# Output of a DFT surrogate for possibly hypothetical materials

Task: estimate the ML-DFT-r2SCAN result for the (110) surface of Fe7Si (Im-3m).
Answer: DFT-r2SCAN OH adsorption energy -1.06 eV